1. P63/mmc Ti(0001) on Pnma Mg2SiO4(010): ML-r²SCAN+rVV10 with HSE06 band edges (remark: this method failed a lab check) barrier height ΦBn 1.78 eV
2. orthorhombic Pd7Se4(010)/TiO2(101) (I41/amd) interface: ML-r²SCAN+rVV10 with HSE06 band edges (remark: this method failed a lab check) barrier height ΦBn 0.30 eV
3. P4132 Ta3Al2C(110) on I4/mmm CaO2(001): ML-r²SCAN+rVV10 with HSE06 band edges (remark: this method failed a lab check) barrier height ΦBn 2.85 eV
4. cubic AuZn(110)/trigonal CaZn2P2(0001) interface: ML-r²SCAN+rVV10 with HSE06 band edges (remark: this method failed a lab check) barrier height ΦBn 1.03 eV
5. Pm-3m MgPd(110) on P42/mcm AgTaF6(001): ML-r²SCAN+rVV10 with HSE06 band edges (remark: this method failed a lab check) barrier height ΦBn 1.00 eV
6. Fm-3m LaMg3(100) on P-4m2 AlInP2(100) [zincblende (110)]: ML-r²SCAN+rVV10 with HSE06 band edges (remark: this method failed a lab check) barrier height ΦBn 0.95 eV
7. anti-ThCr2Si2-type Gd2BiO2(001)/cubic NaF(100) interface, lattice match 2: ML-r²SCAN+rVV10 with HSE06 band edges (remark: this method failed a lab check; 4f levels left out) barrier height ΦBn 2.39 eV
8. I4/mmm VNi3(101) on Fm-3m HfO2(111): ML-r²SCAN+rVV10 with HSE06 band edges (remark: this method failed a lab check) barrier height ΦBn 1.55 eV
9. cubic RuAl(100)/mullite-type Bi2Al4O9(100) interface: ML-r²SCAN+rVV10 with HSE06 band edges (remark: this method failed a lab check) barrier height ΦBn 1.28 eV
10. face-centered cubic Pd(111)/cubic SrS(100) interface: ML-r²SCAN+rVV10 with HSE06 band edges (remark: this method failed a lab check) barrier height ΦBn 1.32 eV
11. full-Heusler Co2FeAl(100)/cubic ZnS(100) interface, lattice match 2: ML-r²SCAN+rVV10 with HSE06 band edges (remark: this method failed a lab check) barrier height ΦBn 1.81 eV
12. Fm-3m TbAs(100) on Cmc21 Gd3GaO6(110): ML-r²SCAN+rVV10 with HSE06 band edges (remark: this method failed a lab check; 4f levels left out) barrier height ΦBn 1.82 eV
13. orthorhombic Ru2Si(010)/B1 MgO(100) interface, lattice match 2: ML-r²SCAN+rVV10 with HSE06 band edges (remark: this method failed a lab check) barrier height ΦBn 3.72 eV
14. orthorhombic Ru4Si3(001)/monoclinic MgMoO4(110) interface: ML-r²SCAN+rVV10 with HSE06 band edges (remark: this method failed a lab check) barrier height ΦBn 1.12 eV
15. α-Co2Si(001)/cubic GeTe(100) interface: ML-r²SCAN+rVV10 with HSE06 band edges (remark: this method failed a lab check) barrier height ΦBn 0.40 eV
16. P63/mmc Ti(10-11) on Cmc21 Rb2Se3(110): ML-r²SCAN+rVV10 with HSE06 band edges (remark: this method failed a lab check) barrier height ΦBn 0.91 eV
17. hexagonal Mg(0001)/orthorhombic SiSe2(100) interface: ML-r²SCAN+rVV10 with HSE06 band edges (remark: this method failed a lab check) barrier height ΦBn 0.30 eV
18. C11b TaNi2(110)/monoclinic Al2O3(100) interface: ML-r²SCAN+rVV10 with HSE06 band edges (remark: this method failed a lab check) barrier height ΦBn 2.22 eV
19. cubic Mo3Ge(110)/CaFe2O4-type SrY2O4(001) interface: ML-r²SCAN+rVV10 with HSE06 band edges (remark: this method failed a lab check) barrier height ΦBn 1.31 eV
20. P-3m1 PdTe2(0001) on P-4m2 InGaP2(100) [zincblende (110)]: ML-r²SCAN+rVV10 with HSE06 band edges (remark: this method failed a lab check) barrier height ΦBn 1.05 eV
21. Fm-3m NdSe(100) on I4/mmm PbF4(001): ML-r²SCAN+rVV10 with HSE06 band edges (remark: this method failed a lab check; 4f levels left out) barrier height ΦBn -0.15 eV
22. 3C-Ag(110)/rhombohedral Bi2Te2Se(0001) interface: ML-r²SCAN+rVV10 with HSE06 band edges (remark: this method failed a lab check) barrier height ΦBn -0.85 eV
23. cubic MgAg(100)/orthorhombic RbO(011) interface: ML-r²SCAN+rVV10 with HSE06 band edges (remark: this method failed a lab check) barrier height ΦBn 2.71 eV
24. tetragonal TiAl3(101)/cubic SrO(100) interface: ML-r²SCAN+rVV10 with HSE06 band edges (remark: this method failed a lab check) barrier height ΦBn 0.56 eV
25. face-centered cubic Au(100)/cubic KCl(100) interface: ML-r²SCAN+rVV10 with HSE06 band edges (remark: this method failed a lab check) barrier height ΦBn 3.38 eV
26. face-centered cubic Pt(111)/orthorhombic Sc2Te3(001) interface: ML-r²SCAN+rVV10 with HSE06 band edges (remark: this method failed a lab check) barrier height ΦBn 0.25 eV
27. cubic LuPd(111)/rhombohedral B6P(10-11) interface: ML-r²SCAN+rVV10 with HSE06 band edges (remark: this method failed a lab check) barrier height ΦBn 1.45 eV
28. cubic RuAl(100)/GaSe(0001) (P63/mmc) interface: ML-r²SCAN+rVV10 with HSE06 band edges (remark: this method failed a lab check) barrier height ΦBn 0.89 eV
29. cubic Ir(100)/cubic NaCl(100) interface, lattice match 2: ML-r²SCAN+rVV10 with HSE06 band edges (remark: this method failed a lab check) barrier height ΦBn 2.70 eV
30. orthorhombic HfTe5(010)/monoclinic AlGa3N4(010) [wurtzite (11-20)] interface: ML-r²SCAN+rVV10 with HSE06 band edges (remark: this method failed a lab check) barrier height ΦBn 2.03 eV
31. cubic TiN(100)/B3 AlSb(100) interface: ML-r²SCAN+rVV10 with HSE06 band edges (remark: this method failed a lab check) barrier height ΦBn 1.17 eV
32. Fm-3m Pd(111) on R-3m GeSb2Te4(0001): ML-r²SCAN+rVV10 with HSE06 band edges (remark: this method failed a lab check) barrier height ΦBn 0.13 eV